Surrogate-model predictions for known or invented materials (not simulated directly).

| Compound | Symmetry | Method | Remark | Result |
|---|---|---|---|---|
| glassy SiO₂–La₂O₃–TiO₂ (62 mol% SiO₂, 26.6 mol% La₂O₃, 11.4 mol% TiO₂) | - | ML-r2SCAN | a learned potential made the glass | static dielectric constant 13.6 |
| Si3BAs5 | C2/m | ML-r2SCAN | - | static relative permittivity 10.3 |